Machine-learning estimates, not calculations

fcc Co(111)/orthorhombic Nb2B3(111) junction
functional: ML-r²SCAN+rVV10
work of separation: 3.87 J/m²

anti-ThCr2Si2-type Gd2BiO2(101)/cubic FeRh(110) junction
functional: ML-r²SCAN+rVV10
work of separation: 2.03 J/m²

I41md NbP(103) on P4/mmm PdHg(101)
functional: ML-r²SCAN+rVV10
work of separation: 1.9 J/m²

cubic Sc3InN(100)/L10 NbIr(101) junction
functional: ML-r²SCAN+rVV10
work of separation: 3.31 J/m²

fcc Co(100)/fcc Al(110) junction
functional: ML-r²SCAN+rVV10
work of separation: 3.9 J/m²

tetragonal MnIr(112)/fcc Au(100) junction
functional: ML-r²SCAN+rVV10
work of separation: 3.23 J/m²

rhombohedral Ni3Se2(01-12)/tetragonal ZrO2(100) junction
functional: ML-r²SCAN+rVV10
remark: this method failed a lab check: work of separation
work of separation: 0.37 J/m²

Ta-terminated 211 MAX-type Ta2AlC(0001)–Ni(001) interface
functional: ML-r²SCAN+rVV10
remark: this method has passed no lab check, and failed one on pairs that react
work of separation: 5.42 J/m²

tetragonal Si3Ge(112) [diamond structure (110)]/C-type Pr2O3(110) junction
functional: ML-r²SCAN+rVV10
work of separation: 1.98 J/m²

cubic LuRh2(111)/orthorhombic SnS(100) junction
functional: ML-r²SCAN+rVV10
remark: this method failed a lab check: work of separation
work of separation: 1.85 J/m²

orthorhombic AuSn4(001)/post-perovskite CaPtO3(011) junction
functional: ML-r²SCAN+rVV10
remark: this method failed a lab check: work of separation
work of separation: 1.86 J/m²

half-Heusler DyNiSb(100)/monoclinic Al2O3(100) junction
functional: ML-r²SCAN+rVV10
work of separation: 0.76 J/m²

cubic YB6(111)/cubic Ni3Ge(111) junction
functional: ML-r²SCAN+rVV10
work of separation: 2.68 J/m²

Ca-terminated orthorhombic perovskite-type CaSnO3(010)–La(001) interface
functional: ML-r²SCAN+rVV10
remark: this method failed a lab check: a work of adhesion's change between two substrates
work of separation: 1.32 J/m²

rock-salt GdSb(100)/rhombohedral Ti8C5(0001) junction
functional: ML-r²SCAN+rVV10
work of separation: 2.84 J/m²

orthorhombic NbB(001)/hexagonal ScB2(11-20) junction
functional: ML-r²SCAN+rVV10
work of separation: 3.86 J/m²